HoIn (space group P3_1, trigonal) / ML-r²SCAN / G-modulus 31.9 GPa